Output of a DFT surrogate (not first-principles results).

Task: estimate the ML-r2SCAN, quasi-harmonic to first order result for intermetallic YHf₃Rh₄ (space group R3̄m, no. 166).
Answer: mean linear thermal expansion coefficient at room temperature from r2SCAN 9.2 ppm/K